Surrogate-model predictions

HfZrO4 [Pc], La_Hf-V_Hf pair, an ordered alloy by surrogate HSE06 (remark: shallow levels aren't counted) → distance of the 0/-1 level below the conduction band 4.49 eV
tetragonal GeO2, nearest-neighbour configuration of a single As atom replacing Ge and an interstitial Fe atom by ML-estimated HSE06 (remark: shallow levels aren't counted) → ε(+1/0) measured down from the conduction band edge 0.79 eV
3C-SiC [F-43m], Pd substituting for C beside substitutional Be on the C sublattice by ML-predicted HSE06 (remark: shallow levels aren't counted) → depth of the +2/+1 level below the CBM 1.88 eV
diamond-cubic Ge, nearest-neighbour configuration of interstitial Li and a single Ge interstitial by surrogate HSE06 (remark: shallow levels aren't counted) → charge transition level (+1/-1) below the conduction band minimum 0.04 eV
zinc-blende GaAs, nearest-neighbor pair of silicon replacing an arsenic atom and aluminum on the gallium site by ML-predicted HSE06 (remark: shallow levels aren't counted) → 0/-1 transition level relative to the CBM (downward) 1.34 eV
diamond cubic Si [Fd-3m], nearest-neighbour pair of a single N interstitial and Ag substituting for Si by ML-predicted HSE06 (remark: shallow levels aren't counted) → 0/-1 level below the conduction band minimum 0.36 eV
monoclinic HfO2, As on the O site paired with a missing O atom by ML-HSE06 (remark: shallow levels aren't counted) → +5/+3 level below the conduction band minimum 4.14 eV
rock-salt MgO, substitutional F on the O site immediately neighbouring an interstitial Co atom by ML-estimated HSE06 (remark: shallow levels aren't counted) → +2/+1 thermodynamic level below the CBM 1.75 eV
monoclinic ZrO2, 1NN complex of a single Mo atom replacing Zr with a single Si atom replacing Zr by ML-predicted HSE06 (remark: shallow levels aren't counted) → CBM-referenced depth of ε(+3/+2) 4.88 eV
alpha-Al2O3 [R-3c], single C interstitial in the first coordination shell of Hf at a site normally held by Al by ML-HSE06 (remark: shallow levels aren't counted) → transition level below conduction band (-2/-3) 0.52 eV
β-Si3N4, first-neighbour pair formed by one P atom in place of a host N atom and Ca substituting for Si by ML-HSE06 (remark: shallow levels aren't counted) → E_C − ε(+2/0) 4.24 eV
wurtzite ZnO [P63mc], Ta_Zn-Zr_Zn complex by ML-predicted HSE06 (remark: shallow levels aren't counted) → charge transition level (+5/+4) below the conduction band minimum 1.31 eV
wurtzite AlN, Br at a site normally held by N in the first coordination shell of substitutional Zr on the Al site by surrogate HSE06 (remark: shallow levels aren't counted) → depth of the +1/0 level below the CBM 1.01 eV
cuprite Cu2O, substitutional W on the Cu site paired with one La atom in place of a host Cu atom at nearest-neighbour distance by ML-estimated HSE06 (remark: shallow levels aren't counted) → CBM-referenced depth of ε(+2/+1) 1.19 eV